These calculated values have been blurred a little, so none is exact

According to approximate HSE06, a nearest-neighbor pair of substitutional Hf on the Al sublattice and C substituting for O in α-Al2O3 has a stabilization energy of the pair in C_O(+1) + Hf_Al(+1) → C_O–Hf_Al(+2) of 0.09 eV.